Source of all values: a machine-learned model estimating the named method's output, not calculations or measurements. Some random noise has been added.

If you need the pair binding energy (energy of the isolated neutral defects minus that of the neutral pair) for a complex of the Cr-on-Ge substitution and Si substituting for Ge at nearest-neighbour separation in germanium, ML-HSE06 gives about 0.3 eV.
This section concerns a defect pair in SiGe, ordered as zinc blende (the real alloy is random) with an interstitial Zr atom next to a single Li atom replacing Ge, whose pair binding energy (energy of the isolated neutral defects minus that of the neutral pair) in ML-HSE06 is 2.88 eV.
The ML-HSE06 prediction for the pair binding energy of the Ti_i defect adjacent to Ta at a site normally held by Si in Si (Fd-3m) (remark: all defects neutral) is about 1.75 eV.
Going by ML-HSE06, the pairwise binding energy for the Al-on-Si substitution directly beside S at an interstitial site in Si (remark: all defects neutral) should be 0.7 eV.
This section concerns C on a host lattice site with Sr substituting for Ge as its nearest neighbour in Ge, whose binding energy (separated minus paired, all defects neutral) in ML-HSE06 is 1.20 eV.
Applied to a complex of one vacancy and one Ge and two Zn on adjoining lattice sites in Si (Fd-3m), ML-HSE06 gives the vacancy-dopant cluster binding energy (amount by which the neutral cluster lies below all its isolated neutral parts) as 4.2 eV.
Next is the complex formed when one F atom in an interstitial position joins the dopant-decorated vacancy S3V in silicon, where ML-HSE06 puts the neutral-interstitial binding energy at 3.55 eV.
If ML-HSE06 is used for the Zr_Ge substitutional defect and the Cd-on-Ge substitution side by side in SiGe, ordered as zinc blende (the real alloy is random), the resulting binding energy (drop in energy from two distant neutral defects to one neutral pair) is 1.0 eV.
